Estimated by a model fitted to DFT

estimated r²SCAN+rVV10 predicts that cuprite Cu2O(111) on top of 6H SiC(0001)B has a work of separation W_sep of 2.27 J/m².